# Estimates from a network trained on simulations for real and hypothetical materials

With ML-r2SCAN+rVV10 with HSE06 band edges, we obtain for AlPO$_{4}$(10$\bar{1}$2) with a La(111) overlayer a φ$_{Bn}$ of 2.08 eV.

Calculations on BaO-terminated BaZrO$_{3}$(001) with a CoAl(110) overlayer with ML-r2SCAN+rVV10 with HSE06 band edges yield a φ$_{Bn}$ of 1.88 eV.

With ML-r2SCAN+rVV10 with HSE06 band edges, we obtain for ZnAl$_{2}$O$_{4}$(001) with a Rh(111) overlayer a φ$_{Bn}$ of 2.96 eV.

Calculations on LaInO$_{3}$(001) with a Rh(001) overlayer with ML-r2SCAN+rVV10 with HSE06 band edges yield a φ$_{Bn}$ of 1.77 eV.

Calculations on Sn-terminated SrSnO$_{3}$(010) with a Fe(110) overlayer with ML-r2SCAN+rVV10 with HSE06 band edges yield a φ$_{Bn}$ of 0.58 eV.

With ML-r2SCAN+rVV10 with HSE06 band edges, we obtain for NaTaO$_{3}$(010) with a CuAu(101) overlayer a φ$_{Bn}$ of 0.88 eV.

With ML-r2SCAN+rVV10 with HSE06 band edges, we obtain for LiTaO$_{3}$(11$\bar{2}$0) with a Fe(110) overlayer a φ$_{Bn}$ of 1.28 eV.

With ML-r2SCAN+rVV10 with HSE06 band edges, we obtain for SnO(001) with a Re(0001) overlayer a φ$_{Bn}$ of -0.17 eV.